# Learned estimates of DFT results for known or invented materials

tetragonal calcium scandium nitride CaScN (P4/nmm), v_N (q = 0), under nitrogen-rich conditions / ML-r2SCAN+rVV10 / formation energy: 4.50 eV
orthorhombic Li2GeO3 (Cmc2_1), v_O (q = 0), under oxygen-rich conditions / ML-HSE06 hybrid DFT / formation energy: 3.63 eV